crystalline Mn3Si on amorphous HfO2 / ML-r2SCAN (remark: a learned potential made the glass) / W_sep (unrelaxed): 2.25 J m-2
Mg3Au in contact with a-Al2O3 / ML-r2SCAN (remark: a learned potential made the glass) / W_sep (unrelaxed): 1.69 J m-2
largely disordered HfNi in contact with a-HfO2 / ML-r2SCAN (remark: a learned potential made the glass) / W_sep (unrelaxed): 4.15 J m-2
Y3Co on amorphous ZrO2 with 2 O/nm² between them / ML-r2SCAN (remark: a learned potential made the glass) / W_sep (unrelaxed): 4.43 J m-2
Sr3Ca on amorphous Al2O3 with 4.5 O/nm² between them / ML-r2SCAN (remark: a learned potential made the glass) / W_sep (unrelaxed): 2.45 J m-2
largely disordered Tl3Zr in contact with a-ZrO2 / ML-r2SCAN (remark: a learned potential made the glass) / W_sep (unrelaxed): 1.61 J m-2
crystalline HfMgN2 on amorphous Al2O3 / ML-r2SCAN (remark: a learned potential made the glass) / W_sep (unrelaxed): 1.92 J m-2
crystalline TiWC2 on amorphous ZrO2 / ML-r2SCAN (remark: a learned potential made the glass) / W_sep (unrelaxed): 1.63 J m-2